Machine-learning estimates:

Q: What does ML-r²SCAN give for a film of crystalline HfRe on amorphous Al2O3 (remark: a learned potential made the glass; this method failed a lab check)?
A: The effective work function (EWF) is 3.82 eV.

Task: estimate the ML-r²SCAN result for a film of crystalline ZrTiC2 on amorphous HfSiO4 (remark: a learned potential made the glass; this method failed a lab check).
Answer: effective work function (EWF) 4.81 eV

Q: What does ML-r²SCAN give for a film of Sr3Ir on amorphous SiO2 (remark: a learned potential made the glass; this method failed a lab check)?
A: The effective work function (EWF) is 2.86 eV.

Q: What does ML-r²SCAN give for a film of Au3Ga on amorphous HfO2, with 7 interfacial O atoms per nm² (remark: a learned potential made the glass; this method failed a lab check)?
A: The effective work function (EWF) is 5.51 eV.